Machine-learning estimates, not calculations

rhombohedral YOF(01-12) deposited on trigonal MgBr2(0001); surrogate r2SCAN+rVV10; ideal work of separation: 0.3 J m-2
cubic ScPt(110) deposited on cubic GaP(110); surrogate r2SCAN+rVV10 (remark: this method failed a lab check: work of separation); ideal work of separation: 1.7 J m-2
Pa-3 PdAs2(111) on P-3m1 Ag2BaS2(0001); surrogate r2SCAN+rVV10 (remark: this method failed a lab check: work of separation); ideal work of separation: 1.2 J m-2
orthorhombic Ni2Ge(101) deposited on bcc Mo(111); surrogate r2SCAN+rVV10; ideal work of separation: 4.1 J m-2
perovskite Ti3AlC(110) deposited on tetragonal InGaP2(112) [zincblende (110)]; surrogate r2SCAN+rVV10 (remark: this method failed a lab check: work of separation); ideal work of separation: 3.1 J m-2
orthorhombic V2B3(010) deposited on C15 LuIr2(110); surrogate r2SCAN+rVV10; ideal work of separation: 5 J m-2
cubic YPd3(100) deposited on rhombohedral Ti5Al2C3(0001); surrogate r2SCAN+rVV10; ideal work of separation: 4.6 J m-2
hcp Lu(0001) deposited on cubic LaPd3(100); surrogate r2SCAN+rVV10; ideal work of separation: 4.3 J m-2
P63/mmc Os(0001) on P3121 AlAsO4(10-12); surrogate r2SCAN+rVV10 (remark: this method failed a lab check: work of separation); ideal work of separation: 2.3 J m-2
tetragonal TiSb2(101) deposited on CrB-type TaB(010); surrogate r2SCAN+rVV10; ideal work of separation: 3.6 J m-2
bcc Ta(110) deposited on Heusler Co2FeSi(100); surrogate r2SCAN+rVV10; ideal work of separation: 5.2 J m-2
tetragonal WSi2(110) deposited on rhombohedral ZnTiO3(0001); surrogate r2SCAN+rVV10 (remark: this method failed a lab check: work of separation); ideal work of separation: 1.2 J m-2
cubic LaZn(100) deposited on orthorhombic Hf3AlN(001); surrogate r2SCAN+rVV10; ideal work of separation: 2.7 J m-2
tetragonal HgCdTe2(001) [zincblende (100)] deposited on rock-salt KH(100); surrogate r2SCAN+rVV10; ideal work of separation: 0.5 J m-2
tetragonal TaAs(001) deposited on monoclinic ScNbO4(11-1); surrogate r2SCAN+rVV10 (remark: this method failed a lab check: work of separation); ideal work of separation: 2.6 J m-2
NiAl(110)/VN(001) interface; surrogate r2SCAN+rVV10 (remark: this method has passed no lab check, and failed one on pairs that react); ideal work of separation: 1.6 J m-2
orthorhombic SrCO3(101) deposited on orthorhombic GeAsSe(001); surrogate r2SCAN+rVV10; ideal work of separation: 0.3 J m-2
tetragonal NbP(101) deposited on rhombohedral CuInO2(01-12); surrogate r2SCAN+rVV10 (remark: this method failed a lab check: work of separation); ideal work of separation: 2.4 J m-2
tetragonal Nb5Si3(101) deposited on tetragonal Mo5Ge3(101); surrogate r2SCAN+rVV10; ideal work of separation: 5 J m-2
tetragonal ZrH2(112) deposited on hexagonal Nb3S4(10-10); surrogate r2SCAN+rVV10; ideal work of separation: 2.6 J m-2
tetragonal V3B2(110) deposited on α-MoB(001); surrogate r2SCAN+rVV10; ideal work of separation: 6 J m-2
L10 NbIr(110) deposited on cubic FeNi3(100); surrogate r2SCAN+rVV10; ideal work of separation: 5.3 J m-2
hexagonal Zn(0001) deposited on rhombohedral KBrO3(11-20); surrogate r2SCAN+rVV10 (remark: this method failed a lab check: work of separation); ideal work of separation: 0.6 J m-2
tetragonal Th2N2Te(103) deposited on SiC(110) (F-43m); surrogate r2SCAN+rVV10; ideal work of separation: 2.1 J m-2